Rough figures, taken from calculations and perturbed at random.

Q: What is the approximate r²SCAN+rVV10 work of separation for the Cd(0001)/TiC(001) interface? A: about 0.9 J m-2.
What does approximate r²SCAN+rVV10 give for the work of separation of hexagonal PtSb(10-11) grown on tetragonal Y2BiO2(103)? 1.1 J m-2.
System: cubic AlAs(110) grown on trigonal HfSe2(0001); functional: approximate r²SCAN+rVV10; work of separation: about 0.54 J m-2.
Approximate r²SCAN+rVV10 predicts the work of separation for cubic ScPt(111) grown on InSe(0001) (P6_3/mmc) (remark: this method failed a lab check: work of separation) to be 1.37 J m-2.
Modelling F-43m SiC(110) on P42/nmc ZrO2(100) with approximate r²SCAN+rVV10, one finds that the work of separation is about 2.89 J m-2.
Method: approximate r²SCAN+rVV10; property: work of separation; structure: P-4m2 Ga2AsP(100) [zincblende (110)] on Pnma Bi2S3(100); value: 0.6 J m-2.
The approximate r²SCAN+rVV10 result for the work of separation of cubic C(100) grown on α-CdP2(100) is 3.93 J m-2.
Approximate r²SCAN+rVV10 puts the work of separation for cubic CdTe(110) grown on orthorhombic CaCl2(110) at 0.06 J m-2.
Approximate r²SCAN+rVV10 predicts the work of separation for bcc Mo(100) grown on CaFe2O4-type SrIn2O4(001) (remark: this method failed a lab check: work of separation) to be 2.3 J m-2.
The work of separation obtained with approximate r²SCAN+rVV10 for F-43m ScNiSb(110) on Pnma GeSe(001) is 1.43 J m-2.
For the work of separation of cubic ZrO2(111) grown on rhombohedral Ca2Pt3O8(0001), approximate r²SCAN+rVV10 yields 0.79 J m-2.
In the case of the CuPd(110)/LaGaO3(010) interface (remark: this method failed a lab check: a work of adhesion's change between two substrates), the work of separation from approximate r²SCAN+rVV10 is 1.38 J m-2.
For the work of separation for tetragonal Sr2ZnN2(001) grown on trigonal HfSe2(0001), the approximate r²SCAN+rVV10 value is about 1.27 J m-2.
Method: approximate r²SCAN+rVV10; property: work of separation; structure: cubic YSe(100) grown on tetragonal Ba3In2O6(001) (remark: this method failed a lab check: work of separation); value: about 1.97 J m-2.
For trigonal ZrTe2(0001) grown on tetragonal Ag2BaGeS4(100) (remark: this method failed a lab check: work of separation), the approximate r²SCAN+rVV10 work of separation is about 0.6 J m-2.
